We used a machine-learned model to estimate what the named method would give for every value below; these are not calculations or measurements. Some random noise has been added.

Applied to Pd occupying one Sn site next to H substituting for O in litharge-type SnO, ML-predicted HSE06 gives the pairing energy (isolated neutral defects minus neutral pair, positive if bound) as about 1.9 eV.
Density functional theory with ML-predicted HSE06 puts the pairwise binding energy for the first-neighbour pair formed by P occupying one Al site and Cr substituting for Al in Al2O3 (C2/m) (remark: all defects neutral) at 0.41 eV.
What does ML-predicted HSE06 give for the binding energy (energy released when two neutral defects form a neutral pair) of one Si atom in place of a host Se atom and substitutional As on the Se site on neighbouring sites in bulk 2H-WSe2? 0.5 eV.
The short answer is that the ML-predicted HSE06 neutral-pair binding energy for the Cr_i defect directly beside an interstitial Al atom in rhombohedral LaAlO3 is 1.5 eV.
